Machine-learning estimates, not calculations

wurtzite AlN [P63mc], vacancy of Al next to interstitial N | surrogate HSE06 hybrid DFT (remark: shallow levels aren't counted) | (+/0) charge transition level above the VBM: 1.67 eV
zinc-blende GaSb [F-43m], B on Ga's site next to Ga on Sb's site | ML-predicted HSE06 hybrid DFT (remark: shallow levels aren't counted) | (0/−) charge transition level above the VBM: 0.11 eV